Rough figures, taken from calculations and perturbed at random.

For a system consisting of a-Ti0.50(Si,Ge)0.50/Si0.5Ge0.5 interface model 6 with P_Ge in plane 4 (site 3, first shell of 1 Ge and 3 Si), the approximate HSE06+SOC electron barrier height shift is about -0.6 eV.
For the ΔE relative to the closest pair (lowest found, q = +1, d = 4.71 Å) for C on Ge's site next to P on Ge's site in diamond-cubic Ge (Fd-3m), the approximate r2SCAN value is about -0.7 eV.
For reference, the approximate r2SCAN activation energy for diffusion (E_a) for diffusion of nickel-site gallium via nickel vacancies in nickel is 2.24 eV.
System: the S-for-Si substitution in layer 2 of a-Ti0.50Si0.50/Si interface sample 11 (site 3, NN: 3 Ti + 3 Si); functional: approximate HSE06+SOC; bulk-to-site segregation energy: -2.64 eV.
The approximate r2SCAN value of the E_bind ((Se_P–H_i)× from Se_P• + H_i′, positive means attraction) for the selenium-hydrogen pair (Se_P–H_i) in indium(III) phosphide is 0.57 eV.
With exchange and correlation described by approximate r2SCAN, the interface segregation energy E_seg with respect to bulk Ge for bismuth occupying Ge or Si lattice sites at the interface of germanium on (110)-oriented silicon (1.59×10¹⁴ atoms/cm²) is 0.0 eV.
What does approximate r2SCAN give for the transition level ε(+1/0) measured from the VBM of Ti on Mg's site in MgO (Fm-3m)? about 4.70 eV.
The table lists the approximate r2SCAN migration energy barrier along the [0 1 0] direction for interstitial indium (In_i) diffusion in monoclinic gallia (C2/m, monoclinic, β-phase, triply positive) (remark: In r2SCAN a form with the displaced host atom further from the guest, or the host further rearranged, lies up to 0.2 eV below the lowest compact form) as 0.90 eV.
Density functional theory with approximate HSE06 puts the 2D migration barrier in the (0 0 1) plane for interstitial tin (Sn_i) diffusion in hexagonal tungsten disulphide (P63/mmc, hexagonal, bulk 2H, doubly positive) (remark: r2SCAN's barrier changed by -0.31 eV from the smaller supercell to the larger, so it may not be converged in the cell's size) at 1.5 eV.
Applied to interstitial indium (In_i) diffusion in cubic zinc(II) sulfide (F-43m, cubic, zinc-blende, triply positive) (remark: In r2SCAN a form with the displaced host atom further from the guest, or the host further rearranged, lies up to 0.3 eV below the lowest compact form), approximate HSE06 gives the migration barrier for 3D percolation as about 1.79 eV.
For a Ca4P2O (001) (I4/mmm)/BeSiN2 (100) (Pna21) stack, the valence band offset E_v(Ca4P2O) − E_v(BeSiN2) expected from approximate r²SCAN+rVV10 with HSE06 band edges is 1.24 eV.
Turning to the tin-vacancy pair (Sn_In–V_In) in monoclinic IGZO (P2/m, monoclinic, atomically ordered alloy) (remark: Sn_In–v_In(+2) can rearrange into a lower defect; the host may rearrange around Sn_In–v_In(+2); a lower state of Sn_In–v_In(+2) may be missing; the host may rearrange around Sn_In–v_In(+1)), the approximate HSE06 transition level ε(+2/+1) measured down from the CBM amounts to 2.1 eV.
Modelling the tellurium-zinc pair (Te_Si–Zn_Si) in silicon with approximate HSE06, one finds that the E_bind (neutral pair from neutral constituents, positive means attraction) is about 2.85 eV.
At the approximate HSE06 level, the E_bind (neutral pair from neutral constituents, positive means attraction) for Sn on Ga's site next to interstitial H in zinc-blende GaAs (F-43m) is about 1.22 eV.
The approximate HSE06 functional places the metastable transition level ε(+2/+1) measured down from the CBM for N on O's site next to Ti on Hf's site in monoclinic HfO2 (P21/c) at 3.7 eV.
According to approximate r2SCAN, the interface segregation energy E_seg with respect to bulk Si for Br as an interstitial at the interface of Ge on Si(001) (0.84×10¹⁴ per cm²) equals -0.38 eV.
For the In-for-Si substitution at plane 3, site 2 (4-fold coordinated by Si) in a-Ti0.50Si0.50-on-Si contact sample 26, the bulk-to-site segregation energy expected from approximate r²SCAN (VASP, relaxed) is about -1.4 eV.
